Estimates for ideal, clean interfaces

When P63mc CdS(0001)A on R3m InSe(0001) is calculated with estimated r²SCAN+rVV10, the work of separation is 0.28 J/m².

When I4/mmm Ba2ZnN2(001) on P-4m2 AlInAs2(001) [zincblende (100)] is calculated with estimated r²SCAN+rVV10, the work of separation is 1.35 J/m².